Surrogate-model predictions

o-HfO₂ [Pca2₁, orthorhombic], Zr_Hf–Cuᵢ center; surrogate HSE06; pairing energy (Zr_Hf⁻ + Cuᵢ²⁻ -> (Zr_Hf-Cuᵢ)³⁻, positive means attraction): 0.34 eV